Surrogate-model predictions

Crystal; Functional; Remark; Result
VP(10-10)/K2UO4(001); ML-r²SCAN+rVV10; this method failed a lab check: work of separation; work per unit area to separate the interface into two free surfaces 0.32 J m-2
CoAl(110) on MoO3(100) (molybdite structure); ML-r²SCAN+rVV10; this method failed a lab check: a work of adhesion's change between two substrates; reversible work per unit area to separate the interface into two free surfaces 1.54 J m-2
Ni3S2(21-31)/BaTe3(101); ML-r²SCAN+rVV10; this method failed a lab check: work of separation; work per unit area to separate the interface into two free surfaces 0.66 J m-2
Fd-3m SrPd2(111) on Pnna BiTaO4(010); ML-r²SCAN+rVV10; this method failed a lab check: work of separation; work per unit area to separate the interface into two free surfaces 2.58 J m-2
Cu3Au(100)/CsAu(100); ML-r²SCAN+rVV10; this method failed a lab check: work of separation; work per unit area to separate the interface into two free surfaces 1.5 J m-2
Fm-3m Pb(111) on R-3m RbTmS2(0001); ML-r²SCAN+rVV10; this method failed a lab check: work of separation; work per unit area to separate the interface into two free surfaces 0.21 J m-2
NiAl(110) on LiTaO3(10−10) (lithium niobate structure); ML-r²SCAN+rVV10; this method failed a lab check: a work of adhesion's change between two substrates; reversible work per unit area to separate the interface into two free surfaces 1.02 J m-2
CaCd2P2(0001)/MgSiN2(010); ML-r²SCAN+rVV10; -; work per unit area to separate the interface into two free surfaces 0.95 J m-2
CuTe(001)/SnO2(100); ML-r²SCAN+rVV10; this method failed a lab check: work of separation; work per unit area to separate the interface into two free surfaces 0.36 J m-2
HfS2(0001)/YSF(0001); ML-r²SCAN+rVV10; -; work per unit area to separate the interface into two free surfaces 0.23 J m-2
Pm-3m LaCd(100) on I-42d MgGeP2(110); ML-r²SCAN+rVV10; this method failed a lab check: work of separation; work per unit area to separate the interface into two free surfaces 2.14 J m-2
Pm-3m NbIr3(100) on Pa-3 PtP2(100); ML-r²SCAN+rVV10; this method failed a lab check: work of separation; work per unit area to separate the interface into two free surfaces 4.53 J m-2
AlP(111)A/GaAs(111)B; ML-r²SCAN+rVV10; -; work per unit area to separate the interface into two free surfaces 2.7 J m-2
hexagonal C(0001)/Sr2NBr(10-11); ML-r²SCAN+rVV10; this method failed a lab check: work of separation; work per unit area to separate the interface into two free surfaces 0.32 J m-2
Pm-3m Sc3InN(100) on I4/mmm Rb2CaH4(001); ML-r²SCAN+rVV10; this method failed a lab check: work of separation; work per unit area to separate the interface into two free surfaces 0.74 J m-2
Al5C3N(0001)/ilmenite-type CaSnO3(0001); ML-r²SCAN+rVV10; -; work per unit area to separate the interface into two free surfaces 1.1 J m-2
Mn2Au(001)/LaSeF(10-10); ML-r²SCAN+rVV10; this method failed a lab check: work of separation; work per unit area to separate the interface into two free surfaces 0.71 J m-2
P63/mmc Ti3SiC2(0001) on C2/m CuNbO3(021); ML-r²SCAN+rVV10; this method failed a lab check: work of separation; work per unit area to separate the interface into two free surfaces 3.69 J m-2
Fm-3m MnO(100) on Fd-3m C(111); ML-r²SCAN+rVV10; -; work per unit area to separate the interface into two free surfaces 1.53 J m-2
I41/amd ScPO4(100) on Immm Sr2PdO3(101); ML-r²SCAN+rVV10; -; work per unit area to separate the interface into two free surfaces 0.71 J m-2
CrSb(10-10)/Tl(10-10); ML-r²SCAN+rVV10; -; work per unit area to separate the interface into two free surfaces 1 J m-2
Hf-terminated orthorhombic perovskite-type SrHfO3(010) covered by Zn(0001); ML-r²SCAN+rVV10; this method failed a lab check: a work of adhesion's change between two substrates; reversible work per unit area to separate the interface into two free surfaces 0.77 J m-2
NbAs(001)/Cu3Al(100); ML-r²SCAN+rVV10; -; work per unit area to separate the interface into two free surfaces 3.95 J m-2
P63/mcm Y5Si3(0001) on P-3m1 MgI2(0001); ML-r²SCAN+rVV10; this method failed a lab check: work of separation; work per unit area to separate the interface into two free surfaces 0.41 J m-2
Fm-3m Cu(100) on Fd-3m C(110); ML-r²SCAN+rVV10; this method failed a lab check: work of separation; work per unit area to separate the interface into two free surfaces 3.35 J m-2
P6/mmm HfB2(11-20) on Fm-3m CaS(100); ML-r²SCAN+rVV10; this method failed a lab check: work of separation; work per unit area to separate the interface into two free surfaces 1.15 J m-2
P63/mmc TaS2(0001) on Pa-3 PdAs2(100); ML-r²SCAN+rVV10; -; work per unit area to separate the interface into two free surfaces 0.67 J m-2
Cr(110)/Sr3BiN(100); ML-r²SCAN+rVV10; this method failed a lab check: work of separation; work per unit area to separate the interface into two free surfaces 1.68 J m-2
I-42d AgAlTe2(101) on Fd-3m C(110); ML-r²SCAN+rVV10; -; work per unit area to separate the interface into two free surfaces 1.9 J m-2
R-3 CrI3(0001) on P63/mmc GaS(0001); ML-r²SCAN+rVV10; -; work per unit area to separate the interface into two free surfaces 0.2 J m-2
R-3m Pt3Te4(0001) on Pnma PbBr2(001); ML-r²SCAN+rVV10; this method failed a lab check: work of separation; work per unit area to separate the interface into two free surfaces 0.26 J m-2
Ge4As2Te7(0001)/Be2C(111); ML-r²SCAN+rVV10; -; work per unit area to separate the interface into two free surfaces 0.39 J m-2